Surrogate-model predictions for materials that may not exist (not calculations).

ML-DFT-r2SCAN run on Rb2AgAs (#63), neutral V_{Ag} defect, Ag-rich limit finished: formation enthalpy = 1.3 eV
ML-DFT-r2SCAN run on Y4Ni4Al (#12), neutral V_{Al} defect, Al-rich limit finished: formation enthalpy = 2.4 eV
ML-DFT-r2SCAN run on Mg3Zr2TiO9 (#7), neutral V_{O} defect, O-rich limit finished: formation enthalpy = 6.4 eV
ML-DFT-r2SCAN run on titanium(IV) oxide (TiO2) (#164), neutral V_{O} defect, O-rich limit finished: formation enthalpy = 5.0 eV
ML-DFT-r2SCAN run on Ta2MoC3 (#12), neutral V_{Ta} defect, Ta-rich limit finished: formation enthalpy = 2.9 eV
ML-r²SCAN+rVV10 run on RbMg2Cl5 (#140), neutral V_{Cl} defect, Cl-rich limit finished: formation enthalpy = 4.5 eV
ML-r²SCAN+U+rVV10 run on VWO5 (P4/n), neutral O vacancy, O-rich finished: formation enthalpy = 3.7 eV
ML-DFT-r2SCAN run on Sr10As2Se7 (#14), neutral V_{Se} defect, Se-rich limit finished: formation enthalpy = 5.1 eV
ML-DFT-r2SCAN run on Nb3Ge (Pm-3n), neutral Nb vacancy, Nb-rich finished: formation enthalpy = 1.7 eV
ML-r²SCAN+U run on RaFe4O7 (#176), neutral V_{Fe} defect, Fe-rich limit finished: formation enthalpy = 6.8 eV
ML-DFT-r2SCAN run on lithium iron orthosilicate (Li2FeSiO4) (#31), neutral V_{O} defect, O-rich limit finished: formation enthalpy = 5.8 eV
ML-r²SCAN+rVV10 run on CsSnSbSe3 (P21/m), neutral Se vacancy, Se-rich finished: formation enthalpy = 1.9 eV
ML-DFT-r2SCAN run on Ca3Ga3N5 (#2), neutral V_{N} defect, N-rich limit finished: formation enthalpy = 2.6 eV
ML-DFT-r2SCAN run on ScMnBi2 (#129), neutral V_{Mn} defect, Mn-rich limit finished: formation enthalpy = 0.0 eV
ML-r²SCAN+rVV10 run on Ba24N28Te27 (#6), neutral V_{Ba} defect, Ba-rich limit finished: formation enthalpy = 5.2 eV
ML-r²SCAN+U run on Bi2MgFeO6 (R3), neutral Mg vacancy, Mg-rich finished: formation enthalpy = 6.9 eV
ML-DFT-r2SCAN run on YMg4Pt15 (#123), neutral V_{Y} defect, Y-rich limit finished: formation enthalpy = 5.0 eV
ML-DFT-r2SCAN run on Ca2Ir5Ti4 (#69), neutral V_{Ti} defect, Ti-rich limit finished: formation enthalpy = 2.8 eV
ML-DFT-r2SCAN run on ZrOsSi (#189), neutral V_{Zr} defect, Zr-rich limit finished: formation enthalpy = 4.2 eV
ML-DFT-r2SCAN run on Cr3CoRh4 (#139), neutral V_{Cr} defect, Cr-rich limit finished: formation enthalpy = 2.1 eV
ML-DFT-r2SCAN run on Sr2Ag3 (#64), neutral V_{Sr} defect, Sr-rich limit finished: formation enthalpy = 1.8 eV
ML-r²SCAN+U run on ZnSc2O4 (#141), neutral V_{O} defect, O-rich limit finished: formation enthalpy = 5.8 eV
ML-r²SCAN+rVV10 run on ordered CdTe0.25Se0.75 (#215), neutral V_{Cd} defect, Cd-rich limit finished: formation enthalpy = 3.2 eV
ML-r²SCAN+U run on ordered SnZr0.2Ti0.8O3 (#35), neutral V_{O} defect, O-rich limit finished: formation enthalpy = 5.2 eV